Sr3WN4 [Pmn21, no. 31], Nb substituting for W (Nb_W) by ML-DD-RSH-CAM (remark: further charges may be stable) -> transition level above valence band (0/-1) 1.30 eV
I4/mmm In(110) on R-3 CaPtF6(01-12), fit 3 by ML-r²SCAN+rVV10 (remark: this method failed a lab check) -> work of separation 0.93 J/m²
CaHf0.25Sn0.75O3/SrSnO3 on CaZr0.75Ti0.25O3(001) by an ML model of a dielectric-dependent hybrid + SOC (remark: this method failed a lab check) -> electron barrier from the first layer into the second -1.17 eV
B2 VTc(110) on top of cubic lanthanum antimonide (100) by ML-r²SCAN+rVV10 (remark: this method failed a lab check) -> work of separation 2.44 J/m²
Pu2O2(CN2) [P-3m1, no. 164], at 300 kelvin by ML-r2SCAN -> isotopically pure lattice thermal conductivity 6.1 W/(m K)
a-Sb14Si28Te58 by ML-r²SCAN with HSE06's shift (remark: a learned potential made the glass; this method failed a lab check) -> predicted Tauc gap 1.05 eV
Sc2WOs3 [P-3m1, no. 164] by ML-r2SCAN -> plasma frequency 3.57 eV
IrGeWO6 [P42nm, no. 102], at 300 kelvin by ML-r²SCAN+U -> isotopically pure lattice thermal conductivity 22.8 W/(m K)
Pd on GaN(0001) by ML-r²SCAN with HSE06 band edges (remark: this method failed a lab check) -> electron barrier 1.47 eV
amorphous Sb45Al31Y24 oxynitride with 37% N by ML-HSE06 (remark: a learned potential made the glass) -> predicted gap with tail states 3.03 eV
FeAsO3 [Pnma, no. 62] by ML-r²SCAN+U -> electron effective mass 5.3 m_e
magnesium telluride–Hg0.3125Cd0.6875S0.5Te0.5 heterointerface on ZnTe(001) by ML-HSE06 + SOC (remark: this method failed a lab check) -> electron barrier from the first layer into the second -1.58 eV
RhAsS [Pmn21, no. 31] by ML-HSE06 -> predicted band gap 0.93 eV
a-Mg0.5Al0.35Ti0.11Ga0.04O1.305 by an ML model of a learned potential -> density 3.14 g/cm³
CaRh5 [P-62m, no. 189] by ML-r2SCAN -> shear modulus 72 GPa
LaMn2Si2 [I4/mmm], (101) surface by ML-r2SCAN -> surface energy 1.52 J/m2